Surrogate-model predictions

crystal  method  remark  work of separation [J/m²]
trigonal MgI₂ (0001) deposited on rhombohedral Sb₂Te₃ (0001)  estimated r²SCAN+rVV10  -  0.23
hexagonal Ti (0001) deposited on monoclinic ZrS₃ (001)  estimated r²SCAN+rVV10  this method failed a lab check: work of separation  3.92
orthorhombic Ca₂Ge (100) deposited on orthorhombic SrCaGe (100)  estimated r²SCAN+rVV10  -  1.55
tetragonal FePt (001) deposited on orthorhombic CoGe₂ (110)  estimated r²SCAN+rVV10  -  4.12
cubic SrMg (111) deposited on Mn5Si3-type Ti₅Si₃ (101̄0)  estimated r²SCAN+rVV10  -  2
tetragonal Ta₃B₂ (100) deposited on NaCl-type InTe (111)  estimated r²SCAN+rVV10  -  2.15
face-centered cubic Au (111) deposited on orthorhombic PtGeSe (010)  estimated r²SCAN+rVV10  this method failed a lab check: work of separation  1.11
face-centered cubic Pb (100) deposited on tetragonal BaSrTi₂O₆ (110) [perovskite (100)]  estimated r²SCAN+rVV10  this method failed a lab check: work of separation  0.57
hexagonal Hf (101̄0) deposited on monoclinic Nb₂Se₃ (101̄)  estimated r²SCAN+rVV10  -  2.27
cubic Nb₃Ge (100) deposited on C49 HfGe₂ (010)  estimated r²SCAN+rVV10  -  3.8
cubic Cs₂GeF₆ (111) deposited on rosiaite-type PbSb₂O₆ (112̄0)  estimated r²SCAN+rVV10  -  0.23
Fm-3m InTe(110) on Fd-3m LaPt2(110)  estimated r²SCAN+rVV10  -  1.98
cubic Co₂MnSi (110) deposited on orthorhombic YSi (010)  estimated r²SCAN+rVV10  -  2.61
face-centered cubic Au (111) deposited on CaF2-type NiSi₂ (110)  estimated r²SCAN+rVV10  -  2.27
γ-Ni (111) deposited on rhombohedral RbLaS₂ (101̄4)  estimated r²SCAN+rVV10  this method failed a lab check: work of separation  1.27
monoclinic CoGe (001) deposited on cubic LuS (100)  estimated r²SCAN+rVV10  -  2.83